Task: estimate the ML-r²SCAN+rVV10 result for a GeSc5Te5(001) slab [#12].
Answer: work function 4.49 eV